Estimates for ideal, clean interfaces

surrogate r²SCAN+rVV10 run on TaO2(110) on a trigonal La2O3(0001) substrate (remark: this method failed a lab check: work of separation) finished: work of interfacial separation = 1.96 J m⁻²
surrogate r²SCAN+rVV10 run on Hf3AlN(001) on a V3Si(111) substrate finished: work of interfacial separation = 4.06 J m⁻²
surrogate r²SCAN+rVV10 run on Pmmm KAuO2(001) on C2/m As2Te3(001) finished: work of interfacial separation = 0.22 J m⁻²
surrogate r²SCAN+rVV10 run on Bi(0001) on a Zr5Te4(110) substrate finished: work of interfacial separation = 0.52 J m⁻²
surrogate r²SCAN+rVV10 run on YCu5(10-10) on an Al(111) substrate finished: work of interfacial separation = 2.48 J m⁻²
surrogate r²SCAN+rVV10 run on CuNbO3(021) on a CaMgC2O6(10-14) substrate finished: work of interfacial separation = 0.72 J m⁻²
surrogate r²SCAN+rVV10 run on LaRu2(110) on a PdHg(110) substrate finished: work of interfacial separation = 2.56 J m⁻²
surrogate r²SCAN+rVV10 run on MoSi2(101) on a Ti2O3(11-20) substrate finished: work of interfacial separation = 1.7 J m⁻²
surrogate r²SCAN+rVV10 run on Fd-3m LiZn(110) on P63/mmc V2GaC(0001) finished: work of interfacial separation = 3.33 J m⁻²
surrogate r²SCAN+rVV10 run on Os(0001) deposited on HfSiO4(101) (remark: this method failed a lab check: a work of adhesion's change between two substrates) finished: work of separation (WoS) = 1.21 J m⁻²
surrogate r²SCAN+rVV10 run on SrPd5(0001) on a Rh(111) substrate finished: work of interfacial separation = 3.97 J m⁻²
surrogate r²SCAN+rVV10 run on Pm-3m Ni3Si(100) on Fm-3m Rb2SnCl6(110) (remark: this method failed a lab check: work of separation) finished: work of interfacial separation = 1.18 J m⁻²
surrogate r²SCAN+rVV10 run on YRh2(110) on a GdAlO3(100) substrate (remark: this method failed a lab check: work of separation) finished: work of interfacial separation = 2.05 J m⁻²
surrogate r²SCAN+rVV10 run on Fm-3m Au(110) on Pnma Pd3B(001) finished: work of interfacial separation = 2.46 J m⁻²
surrogate r²SCAN+rVV10 run on Ge2ON2(110) on an orthorhombic BiVO4(010) substrate finished: work of interfacial separation = 1.69 J m⁻²
surrogate r²SCAN+rVV10 run on P21/m Pt6Si5(001) on I41/amd ScVO4(100) (remark: this method failed a lab check: work of separation) finished: work of interfacial separation = 1.07 J m⁻²